Machine-learning estimates, not calculations

[ML-estimated r²SCAN] wurtzite gallium mononitride in P63mc, interstitial Mn (Mn_i) diffusion, net charge 0: migration barrier = 0.96 eV
[ML-predicted r²SCAN] zinc-blende gallium monoarsenide in F-43m, interstitial Nb (Nb_i) diffusion, net charge +4: migration barrier = 1.96 eV
[ML-estimated r²SCAN] β-trisilicon tetranitride in P63/m, interstitial Mg (Mg_i) diffusion, net charge 0: migration barrier = 0.35 eV
[ML-estimated r²SCAN] HfO2 in P21/c, vanadium migration by the interstitial mechanism, monoclinic, charge +3: migration barrier = 2.58 eV
[surrogate r²SCAN] monoclinic zirconium(IV) oxide in P21/c, interstitial W (W_i) diffusion, net charge +4: migration barrier = 2.41 eV
[estimated HSE06] Y3Al5O12 in Ia-3d, C migration by the vacancy mechanism, garnet, on O's site, paired with a vacancy of O, charge 0: migration barrier = 1.8 eV
[surrogate HSE06] hexagonal lanthanum sesquioxide in P-3m1, interstitial S (S_i) diffusion, net charge 0: migration barrier = 0.99 eV
[ML-r²SCAN] bixbyite yttrium sesquioxide in Ia-3, interstitial Co (Co_i) diffusion, doubly positive: migration barrier = 1.14 eV